Output of a DFT surrogate for known or invented materials (not first-principles results).

compound; symmetry; system; method; E_vac − E_VBM [eV]
Cs2SrBr2Cl2; P63/mmc; (0001) surface, from the bulk band edges; ML-r2SCAN+rVV10; 6.6
K3NaO4Pb; P21/c, monoclinic; (100) surface plane, from the bulk band edges; ML-HSE; 4.5
RaBa2V2O8; R-3; (10-11) surface, from the bulk band edges; ML-r²SCAN; 5.3
Sc2AlSb3O12; P21/c; (010) surface, from the bulk band edges; ML-r²SCAN; 8.1
Ca2O4Si; P21/m, monoclinic; (101) surface plane, from the bulk band edges; ML-r²SCAN; 5.2
BaO7SrTa2; Immm, orthorhombic; (011) surface plane, from the bulk band edges; ML-r²SCAN; 6.2
GeNa3PdRh3S10; P-1, triclinic; (110) surface plane, from the bulk band edges; ML-r²SCAN; 5.2
ZnGa4As4S; Imm2; (100) surface, from the bulk band edges; ML-r2SCAN+rVV10; 5.2